Machine-learning estimates, not calculations

With estimated r2SCAN+rVV10, we obtain for the Be(10-11)/InGaP2(112) [zincblende (110)] interface (remark: this method failed a lab check: work of separation) a work of separation of 1.5 J/m². Calculations on the TiSi2(111) [Fddd]/Pd(111) interface with estimated r2SCAN+rVV10 yield a work of separation of 4.1 J/m². With estimated r2SCAN+rVV10, we obtain for the Ni2In3(0001)/NbB2(10-11) interface a work of separation of 1.9 J/m². With estimated r2SCAN+rVV10, we obtain for the V2AlC(0001)/PdGa(100) interface a work of separation of 3.8 J/m².